## LiBaAgZrSe4 [I-4]
ML-r²SCAN+rVV10 results
hole effective mass: 0.81 m_0

## Rb4Li6Th3Pd2Br36 [P-1]
ML-r²SCAN+rVV10 results
hole effective mass: 5.6 m_0